Within ML-r2SCAN+rVV10, amorphous Zr<sub>56</sub>H<sub>23</sub>N<sub>15</sub>Si<sub>6</sub> (density 1.643 g/cm³) (remark: a learned potential made the glass) is found to have a tensile modulus of 97 GPa.
Within ML-r2SCAN+rVV10, amorphous Ti53Nb34La13 oxide (remark: a learned potential made the glass) is found to have a tensile modulus of 98 GPa.
Within ML-r2SCAN+rVV10, amorphous 46.2TeO<sub>2</sub>–18.3Al<sub>2</sub>O<sub>3</sub>–35.5SnO<sub>2</sub> (mol%) (remark: a learned potential made the glass) is found to have a tensile modulus of 85 GPa.
amorphous 55.3SnO<sub>2</sub>–20.2GeO<sub>2</sub>–18.1ZnO–6.4Al<sub>2</sub>O<sub>3</sub> (mol%) was studied in ML-r2SCAN+rVV10 (remark: a learned potential made the glass), where its tensile modulus equals 116 GPa.
Within ML-r2SCAN+rVV10, amorphous 50ZnO-50MgO (mol%) (remark: a learned potential made the glass) is found to have a tensile modulus of 103 GPa.
Within ML-r2SCAN+rVV10, amorphous Si<sub>0.89</sub>Ta<sub>0.11</sub>O<sub>1.495</sub>N<sub>0.374</sub> (remark: a learned potential made the glass) is found to have a tensile modulus of 94 GPa.
Within ML-r2SCAN+rVV10, amorphous W<sub>0.56</sub>Y<sub>0.23</sub>Si<sub>0.12</sub>Ba<sub>0.09</sub>O<sub>1.832</sub>N<sub>0.349</sub> (remark: a learned potential made the glass) is found to have a tensile modulus of 62 GPa.
Within ML-r2SCAN+rVV10, amorphous 72.6HfO<sub>2</sub>–27.4Ta<sub>2</sub>O<sub>5</sub> (mol%) (remark: a learned potential made the glass) is found to have a tensile modulus of 124 GPa.
amorphous 71Al<sub>2</sub>O<sub>3</sub>–15.9Bi<sub>2</sub>O<sub>3</sub>–13.1HfO<sub>2</sub> (mol%) was studied in ML-r2SCAN+rVV10 (remark: a learned potential made the glass), where its tensile modulus equals 127 GPa.
amorphous 60ZrO<sub>2</sub>–24WO<sub>3</sub>–16BaO (mol%) was studied in ML-r2SCAN+rVV10 (remark: a learned potential made the glass), where its tensile modulus equals 80 GPa.
Within ML-r²SCAN, amorphous Fe<sub>49</sub>Ta<sub>21</sub>Y<sub>30</sub> (remark: a learned potential made the glass; the modulus is about 15% above a fully relaxed glass's) is found to have a tensile modulus of 70 GPa.
Within ML-r²SCAN, amorphous Pt71B22Ni7 (remark: a learned potential made the glass; the modulus is about 15% above a fully relaxed glass's) is found to have a tensile modulus of 111 GPa.
Within ML-r2SCAN+rVV10, amorphous La<sub>0.95</sub>Sc<sub>0.05</sub>O<sub>0.629</sub>N<sub>0.581</sub> (remark: a learned potential made the glass) is found to have a tensile modulus of 65 GPa.
amorphous Sr<sub>0.59</sub>Hf<sub>0.41</sub>O<sub>1.267</sub>N<sub>0.095</sub> was studied in ML-r2SCAN+rVV10 (remark: a learned potential made the glass), where its tensile modulus equals 76 GPa.
amorphous 47.9HfO<sub>2</sub>–37.5ZrO<sub>2</sub>–10.4TiO<sub>2</sub>–4.2K<sub>2</sub>O (mol%) was studied in ML-r2SCAN+rVV10 (remark: a learned potential made the glass), where its tensile modulus equals 127 GPa.
amorphous Co<sub>68</sub>B<sub>11</sub>W<sub>21</sub> was studied in ML-r²SCAN (remark: a learned potential made the glass; the modulus is about 15% above a fully relaxed glass's), where its tensile modulus equals 191 GPa.